Estimates for ideal, clean interfaces

| Formula | Method | Remark | Work of separation [J/m²] |
|---|---|---|---|
| NbN(001) with an Ag(001) overlayer | estimated r2SCAN+rVV10 | this method has passed no lab check, and failed one on pairs that react | 1.54 |
| PtCoO$_2$(01$\bar{1}$2) deposited on LaTe(100) | estimated r2SCAN+rVV10 | - | 2.23 |
| SrMg$_2$N$_2$(10$\bar{1}$1) deposited on SrMg$_2$As$_2$(10$\bar{1}$1) | estimated r2SCAN+rVV10 | - | 0.93 |
| Hf$_3$Al$_3$C$_5$(0001) deposited on CoPt(001) | estimated r2SCAN+rVV10 | - | 3.65 |
| cubic ZnS(100) deposited on Ba$_3$SiO$_5$(001) | estimated r2SCAN+rVV10 | - | 1.2 |
| TiSi$_2$(010) (Cmcm) deposited on CdUO$_4$(010) | estimated r2SCAN+rVV10 | this method failed a lab check: work of separation | 2.09 |
| Fm-3m Pd(111) on Cmcm SrSn(001) | estimated r2SCAN+rVV10 | - | 2.56 |
| CaAg(010) deposited on NbSi$_2$(10$\bar{1}$0) | estimated r2SCAN+rVV10 | - | 2.09 |
| Co$_2$FeAl(111) deposited on Mo$_2$C(101) | estimated r2SCAN+rVV10 | - | 4.87 |
| V$_5$Si$_3$(100) deposited on NdSb(100) | estimated r2SCAN+rVV10 | - | 2.43 |
| Fm-3m Ca(110) on Pm-3m ThRh3(111) | estimated r2SCAN+rVV10 | - | 2.35 |
| Ti$_2$InN(0001) deposited on Ir(100) | estimated r2SCAN+rVV10 | - | 7.04 |
| Nb$_4$AlC$_3$(0001) deposited on Sr$_3$V$_2$O$_8$(0001) | estimated r2SCAN+rVV10 | this method failed a lab check: work of separation | 0.99 |
| HfTe$_3$(001) deposited on Pt$_3$Ge$_2$(001) | estimated r2SCAN+rVV10 | - | 0.73 |
| FePt(100) deposited on Ac(110) | estimated r2SCAN+rVV10 | - | 3.16 |
| MnGa(001) deposited on Ni(111) | estimated r2SCAN+rVV10 | - | 4.48 |
| Ti$_2$AlN(0001) deposited on TaGe$_2$(10$\bar{1}$1) | estimated r2SCAN+rVV10 | - | 4.1 |
| I4/mmm ZrAl3(101) on Pnma ThSe2(001) | estimated r2SCAN+rVV10 | this method failed a lab check: work of separation | 1.44 |
| NbP(101) deposited on AlTi$_4$N$_3$(0001) | estimated r2SCAN+rVV10 | - | 4.39 |
| Mg(10$\bar{1}$0) deposited on RbF(100) | estimated r2SCAN+rVV10 | this method failed a lab check: work of separation | 0.4 |
| P63/mmc Ti(10-10) on P4/mmm TiAl(110) | estimated r2SCAN+rVV10 | - | 3.77 |
| HfSe$_2$(0001) deposited on RbTbS$_2$(10$\bar{1}$4) | estimated r2SCAN+rVV10 | - | 0.25 |
| Pnma Nb2C(100) on Pnma BaI2(001) | estimated r2SCAN+rVV10 | this method failed a lab check: work of separation | 1 |
| NdSe(100) deposited on In(101) | estimated r2SCAN+rVV10 | - | 1.08 |